ordered Cd<sub>0.25</sub>Zn<sub>0.75</sub>Te(110) surface (Pmn2<sub>1</sub>, no. 31), from the bulk band edges by ML-hybrid DFT (HSE06) → ionization potential 5.62 eV